strontium gallium tin hydride (SrGaSnH) (P3m1), hydrogen-site vacancy (V_H)
functional: ML-DD-RSH-CAM
remark: further charges may be stable
(0/+1) thermodynamic transition level above the valence band edge: 0.3 eV

tantalum nickel selenide (Ta2Ni3Se8) (Pbam), nickel self-interstitial (Ni_i)
functional: ML-r²SCAN with HSE06 band edges
remark: further charges may be stable
(0/+1) thermodynamic transition level above the valence band edge: 0.7 eV

calcium platinum tin oxide (Ca2PtSnO6) (P2_1/c), substitutional silver impurity at the tin site (Ag_Sn)
functional: ML-r²SCAN with HSE06 band edges
remark: further charges may be stable
(0/+1) thermodynamic transition level above the valence band edge: 0.5 eV

ZrSeS (R3m), hydrogen at an interstitial site (H_i)
functional: ML-HSE06 hybrid DFT
remark: further charges may be stable
(0/+1) thermodynamic transition level above the valence band edge: 1.3 eV

V2O5 (Pmmn), Cr on V's site
functional: ML-HSE06 hybrid DFT
remark: further charges may be stable
(0/+1) thermodynamic transition level above the valence band edge: 1.2 eV

Na2PtSe2 (Cmc21), Br on Se's site
functional: ML-r²SCAN with HSE06 band edges
remark: further charges may be stable
(0/+1) thermodynamic transition level above the valence band edge: 1.2 eV

rubidium beryllium phosphide (RbBe4P3) (P4/mmm), rubidium-site vacancy (V_Rb)
functional: ML-HSE06 hybrid DFT
remark: further charges may be stable
(0/+1) thermodynamic transition level above the valence band edge: 0.0 eV

BeGeAs2 (I-42d), As vacancy
functional: ML-DD-RSH-CAM
remark: further charges may be stable
(0/+1) thermodynamic transition level above the valence band edge: 0.2 eV

Lu2(HPO3)3·H2O (P2_1/c), oxygen self-interstitial (O_i)
functional: ML-DD-RSH-CAM
remark: further charges may be stable
(0/+1) thermodynamic transition level above the valence band edge: 2.7 eV

Pb2N2S (Cmc2_1), nitrogen-on-sulfur antisite (N_S)
functional: ML-PBE0
remark: further charges may be stable
(0/+1) thermodynamic transition level above the valence band edge: 0.2 eV

beryllium zinc selenide (BeZnSe2) (I-42d), selenium self-interstitial (Se_i)
functional: ML-r²SCAN+rVV10 with HSE06 band edges
remark: further charges may be stable
(0/+1) thermodynamic transition level above the valence band edge: 0.6 eV

K2NaAlGeS5 (C2/c), sulfur-site vacancy (V_S)
functional: ML-r²SCAN+rVV10 with HSE06 band edges
remark: further charges may be stable
(0/+1) thermodynamic transition level above the valence band edge: 1.0 eV